## Li<sub>2</sub>BiTaO<sub>6</sub> (R-3, rhombohedral)
ML-DFT (r2SCAN) results
band gap E<sub>g</sub> neglecting spin-orbit coupling (r2SCAN): 2.2 eV

## KFeP<sub>4</sub>O<sub>12</sub> (P2<sub>1</sub>, monoclinic)
ML-DFT (r2SCAN) results
band gap E<sub>g</sub> neglecting spin-orbit coupling (r2SCAN): 2.7 eV

## BaTeO<sub>3</sub> (P2<sub>1</sub>/m, monoclinic)
ML-DFT (r2SCAN) results
band gap E<sub>g</sub> neglecting spin-orbit coupling (r2SCAN): 3.1 eV

## RbKCs<sub>2</sub>Li<sub>12</sub>Si<sub>4</sub>O<sub>16</sub> (I4/m, tetragonal)
ML-DFT (r2SCAN) results
band gap E<sub>g</sub> neglecting spin-orbit coupling (r2SCAN): 5.5 eV

## Na<sub>2</sub>K<sub>2</sub>B<sub>2</sub>O<sub>5</sub> (Cmcm, orthorhombic)
ML-DFT (r2SCAN) results
band gap E<sub>g</sub> neglecting spin-orbit coupling (r2SCAN): 4.1 eV

## Na<sub>4</sub>HgAs<sub>2</sub> (R-3m, rhombohedral)
ML-DFT (r2SCAN) results
band gap E<sub>g</sub> neglecting spin-orbit coupling (r2SCAN): 1.0 eV

## RbLiSiS3 (C2/m)
ML-DFT (r2SCAN) results
band gap E<sub>g</sub> neglecting spin-orbit coupling (r2SCAN): 3.3 eV

## Ba<sub>4</sub>Sr<sub>3</sub>Ca<sub>4</sub>MgP<sub>8</sub> (P3m1, trigonal)
ML-DFT (r2SCAN) results
band gap E<sub>g</sub> neglecting spin-orbit coupling (r2SCAN): 1.3 eV

## C<sub>12</sub>H<sub>9</sub>ClI<sub>2</sub>O<sub>4</sub>K (Cc, monoclinic)
ML-DFT (r2SCAN) results
band gap E<sub>g</sub> neglecting spin-orbit coupling (r2SCAN): 1.5 eV

## B<sub>2</sub>O<sub>3</sub> (P2<sub>1</sub>/c, monoclinic)
ML-DFT (r2SCAN) results
band gap E<sub>g</sub> neglecting spin-orbit coupling (r2SCAN): 7.1 eV

## Te<sub>15</sub>H<sub>12</sub>Se<sub>2</sub>Cl<sub>2</sub> (P-1, triclinic)
ML-DFT (r2SCAN) results
band gap E<sub>g</sub> neglecting spin-orbit coupling (r2SCAN): 1.2 eV

## Hf<sub>2</sub>Pd<sub>2</sub>RhSb (I-42d, tetragonal)
ML-DFT (r2SCAN) results
band gap E<sub>g</sub> neglecting spin-orbit coupling (r2SCAN): 0.5 eV

## CaWN<sub>3</sub> (P1, triclinic)
ML-DFT (r2SCAN) results
band gap E<sub>g</sub> neglecting spin-orbit coupling (r2SCAN): 1.3 eV

## C<sub>10</sub>Li<sub>22</sub>I<sub>2</sub>Se<sub>2</sub> (C2/c, monoclinic)
ML-DFT (r2SCAN) results
band gap E<sub>g</sub> neglecting spin-orbit coupling (r2SCAN): 1.7 eV

## AsCO<sub>2</sub>N<sub>6</sub> (P2<sub>1</sub>/c, monoclinic)
ML-DFT (r2SCAN) results
band gap E<sub>g</sub> neglecting spin-orbit coupling (r2SCAN): 3.1 eV

## C<sub>28</sub>H<sub>28</sub>V<sub>2</sub>O<sub>4</sub> (P-1, triclinic)
ML-DFT (r2SCAN) results
band gap E<sub>g</sub> neglecting spin-orbit coupling (r2SCAN): 2.2 eV